In$_{0.1875}$Al$_{0.125}$Ga$_{0.6875}$As$_{0.9375}$P$_{0.0625}$–AlGaAs (75% Al) heterointerface on GaAs(001)
functional: ML-HSE06 with spin–orbit coupling
remark: this method failed a lab check
valence-band edge of In$_{0.1875}$Al$_{0.125}$Ga$_{0.6875}$As$_{0.9375}$P$_{0.0625}$ above that of Al$_{0.75}$Ga$_{0.25}$As: 0.40 eV

AlAsSb (37.5% Sb)–In$_{0.3125}$Al$_{0.5625}$Ga$_{0.125}$Sb heterointerface on GaSb(001)
functional: ML-HSE06 with spin–orbit coupling
remark: this method failed a lab check
valence-band edge of AlAs$_{0.625}$Sb$_{0.375}$ above that of In$_{0.3125}$Al$_{0.5625}$Ga$_{0.125}$Sb: -0.47 eV

Hg$_{0.1875}$Cd$_{0.8125}$S$_{0.875}$Te$_{0.125}$–AlAsSb (50% Sb) heterointerface on InAs(110)
functional: ML-HSE06 with spin–orbit coupling
remark: this method failed a lab check
valence-band edge of Hg$_{0.1875}$Cd$_{0.8125}$S$_{0.875}$Te$_{0.125}$ above that of AlAs$_{0.5}$Sb$_{0.5}$: -0.94 eV

Hg$_{0.125}$Cd$_{0.6875}$Mg$_{0.1875}$Te–SiGe (50% Ge) heterointerface on Ge(001)
functional: ML-HSE06 with spin–orbit coupling
remark: this method failed a lab check
valence-band edge of Hg$_{0.125}$Cd$_{0.6875}$Mg$_{0.1875}$Te above that of Si$_{0.5}$Ge$_{0.5}$: 0.16 eV

In$_{0.625}$Al$_{0.375}$As$_{0.875}$Sb$_{0.125}$–MgSSe (6.25% Se) heterointerface on GaAs(001)
functional: ML-HSE06 with spin–orbit coupling
remark: this method failed a lab check
valence-band edge of In$_{0.625}$Al$_{0.375}$As$_{0.875}$Sb$_{0.125}$ above that of MgS$_{0.9375}$Se$_{0.0625}$: 2.54 eV

AlAsP (87.5% P)–AlGaP (81.25% Al) heterointerface on In$_{0.25}$Al$_{0.75}$P(001)
functional: ML-HSE06 with spin–orbit coupling
remark: this method failed a lab check
valence-band edge of AlAs$_{0.125}$P$_{0.875}$ above that of Al$_{0.8125}$Ga$_{0.1875}$P: -0.06 eV

AlAsSb (12.5% Sb)–CdMgSe (81.25% Cd) heterointerface on InP(001)
functional: ML-HSE06 with spin–orbit coupling
remark: this method failed a lab check
valence-band edge of AlAs$_{0.875}$Sb$_{0.125}$ above that of Cd$_{0.8125}$Mg$_{0.1875}$Se: 0.80 eV

AlSb–GaP heterointerface on GaAs$_{0.875}$P$_{0.125}$(110)
functional: ML-HSE06 with spin–orbit coupling
remark: this method failed a lab check
valence-band edge of AlSb above that of GaP: 1.12 eV

GaAsP (25% P)–AlP heterointerface on GaAs(110)
functional: ML-HSE06 with spin–orbit coupling
remark: this method failed a lab check
valence-band edge of GaAs$_{0.75}$P$_{0.25}$ above that of AlP: 0.86 eV

ZnCdSe (68.75% Zn)–MgSeTe (12.5% Te) heterointerface on InP(001)
functional: ML-HSE06 with spin–orbit coupling
remark: this method failed a lab check
valence-band edge of Zn$_{0.6875}$Cd$_{0.3125}$Se above that of MgSe$_{0.875}$Te$_{0.125}$: 0.43 eV

AlGaAs (25% Al)–SiGe (18.75% Ge) heterointerface on AlAs$_{0.8125}$P$_{0.1875}$(110)
functional: ML-HSE06 with spin–orbit coupling
remark: this method failed a lab check
valence-band edge of Al$_{0.25}$Ga$_{0.75}$As above that of Si$_{0.8125}$Ge$_{0.1875}$: -0.14 eV

MgS/InAs0.5625P0.4375 on InAs(001)
functional: ML-HSE06 with spin–orbit coupling
remark: this method failed a lab check
valence-band edge of MgS above that of InAs$_{0.5625}$P$_{0.4375}$: -1.83 eV